formula & space group & system & functional & remark & result \\
\hline
Al$_{0.625}$Ga$_{0.375}$As$_{0.0625}$Sb$_{0.9375}$/AlSb$_{0.8125}$As$_{0.1875}$, (110) orientation, at the in-plane lattice constant of Al$_{0.875}$Ga$_{0.125}$Sb$_{0.1875}$P$_{0.8125}$ & - & - & ML-HSE06 + spin-orbit coupling & this method failed a lab check & electron barrier from the first layer into the second -0.1 eV \\
Cr(110)–monolayer GaS interface & - & - & ML-r2SCAN+rVV10 with HSE06 band edges & this method failed a lab check & electron barrier 0.9 eV \\
MgZn4 & I4/m & - & ML-r²SCAN & - & shear modulus 22 GPa \\
CsNbW6SbO24(NO2) & R3 & - & ML-r2SCAN+U & - & shear modulus 61 GPa \\
AuSi & P63/mmc & (10-12) surface & ML-r2SCAN+rVV10 & - & surface energy 0.7 J/m² \\
Ba$_2$ZrSe$_4$ & Pbam & - & ML-r2SCAN+rVV10 & - & mean electron mass 0.7 electron masses \\
BeSiAsP & Cc & C-for-As substitution (CAs) & ML-DD-RSH-CAM & further charges may be stable & transition level above valence band (0/-1) 0.0 eV \\
Sc2FeCrSe6 & P21/c & (10-1) surface, from the bulk band edges & ML-HSE & - & ionization potential 5.9 eV \\
IrGeO$_4$(11$\bar{1}$) & P2/c & - & an ML model of the study of adsorption in HSE06 (starting from r2SCAN's structures) & - & adsorption energy of H by HSE06 -1.4 eV \\
MnSi31C32 & P-43m & (110) surface & ML-r²SCAN & - & surface energy 3.0 J/m² \\
YGa on CdTe(001) & - & - & ML-r²SCAN & - & interface energy -0.6 J/m² \\
Bi(WO$_3$)I & P2$_1$/c & - & ML-r2SCAN+D4 & - & shear modulus 27 GPa \\